# Values estimated by a neural network for possibly hypothetical materials (not first-principles results)

Calculations on MgGaPt (P-1) with ML-r²SCAN yield a permittivity at 633 nm (ε2) of 17.2.